# Values estimated by a neural network for materials that may not exist (not calculations)

ML-r²SCAN run on ScRuIrSn (space group P-4) finished: bulk modulus = 195 GPa
ML-r²SCAN+rVV10 run on LiCu₂Rh (space group R-3m) finished: bulk modulus = 136 GPa
ML-r²SCAN run on NaAgTiF₆ (space group P-31c) finished: bulk modulus = 36 GPa
ML-r²SCAN run on Ga₂I₃Br₃ (space group Fmm2) finished: bulk modulus = 8 GPa